# Estimates from a network trained on simulations for possibly hypothetical materials (not first-principles results)

formula, symmetry, method, elastic constant (C12) [GPa]
Ti8Ga10CoSi, I4/mmm, ML-r2SCAN, 84
Mn3RuSc4, "P4/mmm, #123", ML-r2SCAN, 35
Ca3Zn4Sn2, C2/m, ML-r2SCAN, 29
Nb6CuF12, R-3, ML-r2SCAN, 34
Ba11Hg10, "I4/mmm, #139", ML-r2SCAN, 15
Bi4IrY5, "P4/mmm, #123", ML-r2SCAN, 50
H15O4Sr17Te, "P1, #1", ML-r2SCAN+rVV10, 21
Al21Rh18Ti, "Immm, #71", ML-r2SCAN, 132
CoO4Pt, "I41md, #109", ML-r2SCAN+U and HSE06, 44
Au5Hf7In3, "C2/m, #12", ML-r2SCAN, 102
GeMo9, "P4/n, #85", ML-r2SCAN, 166
As2Y, "Immm, #71", ML-r2SCAN, 53